Output of a DFT surrogate for real and hypothetical materials (not calculations)

ML-r²SCAN gives monoclinic Ta₃Si₂Tc₃Sn₆Rh₅ (#8) a cohesive energy per atom of 5.61 eV atom⁻¹.

ML-r²SCAN gives orthorhombic SbMoO₃ (#62) a cohesive energy per atom of 4.89 eV atom⁻¹.

ML-r²SCAN predicts that tetragonal Al₃Zr₁₂Ti (#123) has a cohesive energy per atom of 5.45 eV atom⁻¹.

ML-r²SCAN gives Hf21Nb3Cu28Si4Ge16 (P3m1) a cohesive energy per atom of 5.26 eV atom⁻¹.

ML-r²SCAN predicts that tetragonal Ir₂NiTiBa (#119) has a cohesive energy per atom of 5.60 eV atom⁻¹.

ML-r²SCAN+rVV10 gives tetragonal InFrCl₂F₂ (#123) a cohesive energy per atom of 3.70 eV atom⁻¹.

ML-r²SCAN gives trigonal Ir₄Co₂Zn₈TiHf₃ (#156) a cohesive energy per atom of 4.55 eV atom⁻¹.

ML-r²SCAN+rVV10 predicts that BaSn2As2 (Imma) has a cohesive energy per atom of 3.68 eV atom⁻¹.